# Predictions of a model fitted to DFT for materials that may not exist

Q: What does ML-r2SCAN+rVV10 give for Sn5BaTe6 (space group C2/m, No. 12) (for T = 300 K)?
A: The median heat-carrier lifetime is 2.65 ps.

Q: What does ML-r2SCAN+rVV10 give for BeSr2P2 (space group P21/c, No. 14) (for T = 300 K)?
A: The median heat-carrier lifetime is 14.5 ps.

Q: What does ML-r2SCAN+rVV10 give for GaSiPo (space group R-3m, No. 166) (for T = 300 K)?
A: The median heat-carrier lifetime is 65 ps.

Task: estimate the ML-r2SCAN+rVV10 result for UCaSe4 (space group C2/m, No. 12) (for T = 300 K).
Answer: median heat-carrier lifetime 17.6 ps

Q: What does ML-r2SCAN+rVV10 give for Si4Ag8Se9S3 (space group P-1) (at 300 K)?
A: The median heat-carrier lifetime is 5.2 ps.

Task: estimate the ML-r2SCAN+U result for Cu7UTe6 (space group R3) (at 300 K).
Answer: median heat-carrier lifetime 14.3 ps

Task: estimate the ML-r²SCAN result for NaPdAlF6 (space group P-31c) (at 300 K).
Answer: median heat-carrier lifetime 8.5 ps

Task: estimate the ML-r²SCAN result for Er(TeO3)F (space group Pmn21) (at 300 K).
Answer: median heat-carrier lifetime 7.9 ps

Q: What does ML-r²SCAN give for W3Mo2Ca5O15 (space group Cmm2, No. 35) (for T = 300 K)?
A: The median heat-carrier lifetime is 11.6 ps.

Q: What does ML-r2SCAN+U give for Sn3Zn2O8 (space group C2/m, No. 12) (for T = 300 K)?
A: The median heat-carrier lifetime is 34.4 ps.

Task: estimate the ML-r²SCAN result for Na2GeO6H6 (space group P21/c, No. 14) (for T = 300 K).
Answer: median heat-carrier lifetime 4.6 ps

Q: What does ML-r²SCAN give for ZrAl6O12 (space group R-3, No. 148) (for T = 300 K)?
A: The median heat-carrier lifetime is 3.80 ps.